Surrogate-model predictions

rutile SnO2, In at a site normally held by Sn next to Fe at an interstitial site; ML-estimated HSE06; binding energy of the pair in charge state 0: 0.69 eV